Q: What does ML-r2SCAN+U give for CaMgP$_4$O$_{12}$ in C2/c, No. 15?
A: The bulk modulus is 57 GPa.

Task: estimate the ML-r2SCAN+rVV10 result for TiP$_3$ in Im$\bar{3}$, No. 204.
Answer: bulk modulus 114 GPa

Q: What does ML-r2SCAN+rVV10 give for SiSe$_2$O$_8$ in C2/c, No. 15?
A: The bulk modulus is 24 GPa.

Task: estimate the ML-r²SCAN result for Na$_3$TcO$_5$ in P3$_1$21, No. 152.
Answer: bulk modulus 39 GPa